Compound  Space group  Theory  ε″ (interband, 1 eV)
Co₁₄NiPt  Amm2  ML-r2SCAN meta-GGA  39
BaAu₁₀Sb  Pmmm  ML-r2SCAN meta-GGA  38